Values estimated by a neural network for possibly hypothetical materials:

formula; symmetry; method; bulk modulus (K) [GPa]
tetragonal La2Pt3AgSi4; P-4m2, No. 115; ML-r²SCAN; 141
orthorhombic Ba2PtZn; Amm2, No. 38; ML-r²SCAN; 28
monoclinic NdSbO4; P2/c, No. 13; ML-r²SCAN; 147
monoclinic Ga2VSe3; P21/m, No. 11; ML-r²SCAN+rVV10; 24
SnC3O9; Cc; ML-r²SCAN+U; 28
monoclinic Hf5Nb4C6; C2/m, No. 12; ML-r²SCAN; 208
monoclinic Sr8PdAg2; C2/m, No. 12; ML-r²SCAN; 17
tetragonal Ni2CoGa; I4/mmm, No. 139; ML-r²SCAN; 194
SrAu4Si2; Cmmm; ML-r²SCAN; 99
La3YIn12; P4/mmm; ML-r²SCAN; 55
hexagonal ZrNbB4; P6/mmm, No. 191; ML-r²SCAN; 264
tetragonal RbSn5Te5S8; I-42m, No. 121; ML-r²SCAN; 24
monoclinic Cd2P7I; P21/m, No. 11; ML-r²SCAN+rVV10; 39
trigonal FeHfN2; P3m1, No. 156; ML-r²SCAN; 209
orthorhombic Y3Ir; Pnma, No. 62; ML-r²SCAN; 62
CuBi2O7; P21; ML-r²SCAN+U; 68
monoclinic Ag2NiZrF8; P2/m, No. 10; ML-r²SCAN+U; 32
orthorhombic Ga4NiAgSb4Au14; Pmmm, No. 47; ML-r²SCAN; 100
pavonite (AgBi3S5); -; ML-r²SCAN+rVV10; 46
gittinsite (CaZrSi2O7); -; ML-r²SCAN; 148
tetragonal YCuS2; P-421m, No. 113; ML-r²SCAN+rVV10; 76
CaAcAg6; Pmma; ML-r²SCAN; 61
HfCoIrCa; F-43m; ML-r²SCAN; 119
HoFe4Ge2; Pnnm; ML-r²SCAN; 124
triclinic SrCu2SnF8; P-1, No. 2; ML-r²SCAN; 46
orthorhombic Bi3TaO7; C2221, No. 20; ML-r²SCAN; 112
tetragonal Ra2SrFe2O6; I4/mmm, No. 139; ML-r²SCAN+U; 98
BaInSn3; Cmcm; ML-r²SCAN; 42
In(BrO3)3; P63; ML-r²SCAN; 22
SrMg3Mn2O8; P4mm; ML-r²SCAN+U; 153
tetragonal ordered IrAl0.5Ga0.5; P4/mmm, No. 123; ML-r²SCAN; 249
cubic MnGaCr4S8; F-43m, No. 216; ML-r²SCAN; 88